A fitted model's guesses for possibly hypothetical materials (not simulated directly)

Within ML-r2SCAN meta-GGA, Sr<sub>2</sub>In<sub>3</sub>GaGe<sub>4</sub> (space group No. 216) is found to have an unscreened intraband plasma energy of 4.27 eV.

Within ML-r2SCAN meta-GGA, La<sub>2</sub>Mg<sub>18</sub>AlSi<sub>3</sub> (space group No. 1) is found to have an unscreened intraband plasma energy of 2.76 eV.

Within ML-r2SCAN meta-GGA, Pd12Al3Sb (space group P4/mmm) is found to have an unscreened intraband plasma energy of 3.54 eV.

YPd<sub>2</sub>In (space group No. 194) was studied in ML-r2SCAN meta-GGA, where its unscreened intraband plasma energy equals 5.17 eV.